Values estimated by a neural network for known or invented materials (not simulated directly).

Q: What does ML-r²SCAN+rVV10 with HSE06 band edges give for monolayer antimonene on NiSi2(111) (remark: this method failed a lab check)?
A: The electron barrier height is 0.89 eV.

Task: estimate the ML-r²SCAN with HSE06 band edges result for a Si vacancy defect (VSi) in BeIn2SiN4 (I-4, #82) (defect formation energy minimized over growth conditions) (remark: further charges may be stable).
Answer: defect formation enthalpy with the Fermi energy at midgap 5.55 eV